Learned estimates of DFT results for materials that may not exist.

| formula | functional | remark | density [g/cm³] |
|---|---|---|---|
| melt-quenched amorphous SiBON (35.6 at.% Si, 6.8 at.% B, 10.4 at.% O and 47.3 at.% N) | ML-r2SCAN+rVV10 | a learned potential made the glass | 2.86 |
| amorphous Co91P9 | ML-r2SCAN | a learned potential made the glass | 8.56 |
| melt-quenched amorphous Te-Ge-Sb-Se (25 at.% Ge, 24 at.% Sb and 22 at.% Se, balance Te) | ML-r2SCAN+rVV10 | a learned potential made the glass | 5.43 |
| amorphous Ni72Si28 oxynitride with 36% N | ML-r2SCAN+rVV10 | a learned potential made the glass | 4.49 |
| melt-quenched amorphous hafnium barium oxide (Ba/(Hf+Ba) = 0.32) | ML-r2SCAN+rVV10 | a learned potential made the glass | 7.75 |
| a-Y-Ge (32 at.% Ge, balance Y) | ML-r2SCAN | a learned potential made the glass | 4.99 |
| melt-quenched amorphous Te-Zr-Ti-O (cation ratio Te:Zr:Ti = 58:29:13) | ML-r2SCAN+rVV10 | a learned potential made the glass | 5.18 |
| melt-quenched amorphous tantalum zirconium silicon hafnium oxide (Zr/(Ta+Zr+Si+Hf) = 0.18, Si/(Ta+Zr+Si+Hf) = 0.11, Hf/(Ta+Zr+Si+Hf) = 0.11) | ML-r2SCAN+rVV10 | a learned potential made the glass | 6.86 |
| a-Fe-B-Co (37 at.% B and 26 at.% Co, balance Fe) | ML-r2SCAN | a learned potential made the glass | 7.33 |
| amorphous Sb19Y11Se70 | ML-r2SCAN+rVV10 | a learned potential made the glass | 4.99 |
| melt-quenched amorphous lead bismuth oxide (Bi/(Pb+Bi) = 0.41) | ML-r2SCAN+rVV10 | a learned potential made the glass | 8.22 |
| a-Co-B-Nb (23 at.% B and 18 at.% Nb, balance Co) | ML-r2SCAN | a learned potential made the glass | 8.36 |
| amorphous B63Mg17Al13Si7 oxide | ML-r2SCAN+rVV10 | a learned potential made the glass | 2.24 |
| amorphous Sr43B27Si15Mg15 oxynitride with 45% N | ML-r2SCAN+rVV10 | a learned potential made the glass | 3.63 |
| a-Co-Fe-Nb-B (27 at.% Fe, 24 at.% Nb and 15 at.% B, balance Co) | ML-r2SCAN | a learned potential made the glass | 8.17 |
| amorphous Si67B17Zr16 oxide | ML-r2SCAN+rVV10 | a learned potential made the glass | 2.60 |